All results below come from a machine-learned surrogate that estimates what the named method would give; none is a calculation or measurement. Some random noise has been added.

Estimated HSE06 puts the association energy for neutral defects (> 0 is attractive) for a Br substitutional on F complexed with the Mo interstitial (Br(F)–Mo(i)) in cubic calcium fluoride (CaF2) (Fm-3m) at about 0.2 eV.
Estimated r²SCAN impurity-modified work of separation for the Au(111)/Ti-ended Ti<sub>2</sub>SC(0001) (211 MAX structure) junction incorporating O impurities at 9.7e14 cm⁻² (remark: not checked against measurements): about 0.02 J m⁻².
Estimated r²SCAN | Cr(110) bonded to MgO(001) (rock salt structure) with a sheet density of 1.3e15 B atoms per cm² in between (remark: not checked against measurements) | relaxed work of separation (cost per unit area of detaching the film, with the impurity on the more favourable face) | 0.6 J m⁻²
This section concerns interstitial N at the Ti<sub>5</sub>Si<sub>3</sub>/Ge(110) interface (remark: an idealized interface), whose segregation energy (best interface site versus semiconductor bulk, negative values favour pile-up) in estimated r²SCAN is -2.94 eV.
The segregation energy (best interface site versus semiconductor bulk, negative values favour pile-up) that estimated r²SCAN assigns to Mg substituting for Si in the interfacial region of ZrOs/Si(100) (remark: an idealized interface) is -2.82 eV.
For the chlorine-selenium pair (Clᵢ–Se_O) in HfO₄Si (I4₁/amd), we find the estimated HSE06 E_bind (positive = bound) for neutral pair from neutral constituents to be 1.5 eV.
Here the complex binding energy for neutral defects (isolated defects minus complex) for a W_In-Na_Zn pair in monoclinic GaInO4Zn (P2/m, an ordered alloy) is given by estimated HSE06 as 1.92 eV.
This section concerns the N$_\text{O}$-P$_\text{La}$ associate in hexagonal lanthanum oxide, whose E$_{bind}$ for neutral defects (isolated defects minus complex) in estimated HSE06 is 4.3 eV.
The estimated HSE06 prediction for the pair binding energy for neutral pair from neutral constituents (> 0 is attractive) of a defect pair of N in an interstitial position and a Cu dopant on a Si site (Nᵢ–Cu_Si) in zincblende Si₀.₅Ge₀.₅ (F4̄3m, an ordered alloy) is about 1.3 eV.
The estimated HSE06 number for the binding energy (positive if they attract) (between neutral defects) of the H-Zr pair (H_O–Zr_i) in hexagonal La2O3 is about 1.57 eV.
Within estimated HSE06, the incremental binding energy (separate cluster and interstitial minus the combined complex, all neutral) for a dopant-vacancy complex of composition Ga2V in diamond cubic elemental silicon after capturing the Ag interstitial comes to about 4.0 eV.
At the estimated r²SCAN level, the segregation energy (negative when the best interface site is more stable than a site inside the semiconductor) for substitutional Sn on the Si site at the junction of TiSb and Si(100) (remark: an idealized interface) is about -0.1 eV.
Applied to a vacant site bordered by three Sn in substitutional positions in Si with an interstitial Ni atom attached, estimated HSE06 gives the capture energy (drop in energy on adding one neutral interstitial to the neutral cluster) as 1.2 eV.
Here the binding energy (positive means attraction) for neutral defects for H on O's site next to interstitial Ag in Cu2O (Pn-3m) is given by estimated HSE06 as 2.14 eV.
Estimated r²SCAN puts the bulk-to-interface segregation energy for Nb at an interstitial site at the interface of Y<sub>5</sub>Ge<sub>3</sub> on Ge(111) (remark: an idealized interface) at about -3.4 eV.
